Surrogate-model predictions

When the Sc(0001)/SiC(11−20) (4H structure) interface is calculated with ML-r2SCAN+rVV10 (remark: this method failed its lab check), the interface separation energy is 4.16 J/m^2.
When tetragonal Nb5Ge3(110) deposited on cubic Rb2TeCl6(110) is calculated with ML-r2SCAN+rVV10 (remark: this method failed a lab check: work of separation), the work of separation per unit area is 1.44 J/m^2.
We ran ML-r2SCAN+rVV10 on cubic Al(111) deposited on cubic Au(111) and found that its work of separation per unit area is 2.78 J/m^2.
We ran ML-r2SCAN+rVV10 on Zr(0001) on Si3N4(0001) (α-silicon nitride structure) (remark: this method failed its lab check) and found that its interface separation energy is 3.33 J/m^2.
We ran ML-r2SCAN+rVV10 on tetragonal Rb2CaH4(001) deposited on trigonal SiO2(10-11) and found that its work of separation per unit area is 0.79 J/m^2.
We ran ML-r2SCAN+rVV10 on hexagonal WN(0001) deposited on cubic SmRh(100) and found that its work of separation per unit area is 5.25 J/m^2.
We ran ML-r2SCAN+rVV10 on P63/mmc Mg(0001) on R-3m Y2C(10-14) and found that its work of separation per unit area is 1.28 J/m^2.
When cubic RbI(100) deposited on monoclinic ScTaO4(110) is calculated with ML-r2SCAN+rVV10, the work of separation per unit area is 0.34 J/m^2.